compound & symmetry & functional & highest magnetic moment on any atom [Bohr magnetons] \\
\hline
V₃Bi₃Rh₃S₁₃ & #62 & ML-r²SCAN+rVV10 & 1.7 \\